According to ML-PBE0, Ca2AlNbIr2O10 [P-1] (remark: without LO-TO splitting) has a highest phonon wavenumber at q = 0 (without LO–TO splitting) of 827 cm-1. At the ML-r2SCAN level, amorphous ZrO2 covered by Ta3Tl (remark: a learned potential made the glass; this method failed a lab check) shows a gate electrode EWF of 3.98 eV. At the ML-r²SCAN+rVV10 level, a-Ti0.84Ta0.16O2.08 (remark: a learned potential made the glass) shows a density ρ of 4.74 g/cm^3. According to ML-HSE06, KTiSe2 [No. 166] has an estimated band-gap energy of 1.49 eV. According to ML-r²SCAN+rVV10, BaBi2O4 [No. 166] has a CBM effective mass of 1.12 mₑ. At the ML-r2SCAN level, amorphous HfO2 covered by CrZr (remark: a learned potential made the glass; this method failed a lab check) shows a gate electrode EWF of 3.52 eV. At the ML-r2SCAN level, Cs3Na3Np6Te4S8 [No. 2] shows a hole effective mass of 3.2 mₑ. At the ML-r²SCAN with HSE06's shift level, amorphous Ga6Te84S10 (remark: a learned potential made the glass; this method failed a lab check) shows an estimated Tauc bandgap Eg of 0.53 eV.